Estimates for ideal, clean interfaces

With surrogate r2SCAN+rVV10, we obtain for the tetragonal V3B2(110)/perovskite Ti3AlC(100) interface a separation work of 4.93 J m-2.